This document contains no calculations or measurements, only machine-learned estimates of what each named method would give. Some random noise has been added.

Modelling a layer of Fe(110) on a substrate of baddeleyite-structured ZrO2(001) with titanium at a coverage of 1 ML sandwiched between them (remark: not checked against measurements) with estimated r²SCAN, one finds that the relaxed work of separation (impurity left on the energetically preferred surface) is 1.5 J/m².
If you need the neutral complex binding energy for tellurium at a site normally held by Se adjacent to the aluminum adatom in monolayer WSe2, estimated HSE gives about 0.76 eV.
For the Rh2Ge (Co2Si type)/Si(001) heterointerface hosting one selenium atom in place of a host Si atom (remark: an idealized interface), the best-site segregation energy expected from estimated r²SCAN is -1.80 eV.
Question: For a substitutional palladium dopant paired with the sulfur interstitial in C (carbon) (Fd3̄m), what is the binding energy (positive if they attract) (between neutral defects) in estimated HSE? Answer: 3.70 eV.
Method: estimated r²SCAN; property: segregation energy per atom (most stable interface position minus a position inside the semiconductor); structure: sulfur occupying one Si site at the interface between PdGe (MnP type) and Si(111) (remark: an idealized interface); value: about -1.53 eV.
Next is the Zr6FeAl2/Si(001) heterointerface hosting a substitutional indium atom (remark: an idealized interface), where estimated r²SCAN puts the best-site segregation energy (interface minus semiconductor interior) at -1.5 eV.
Based on estimated r2SCAN+rVV10, the separation energy per unit area (after relaxation, impurity kept on the side that minimizes the energy) for Mg(0001)/Ti2N(111) with 1.3e15 fluorine atoms per square centimetre between film and substrate (remark: this method has passed no lab check, and failed one on pairs that react) is estimated at 0.96 J/m².
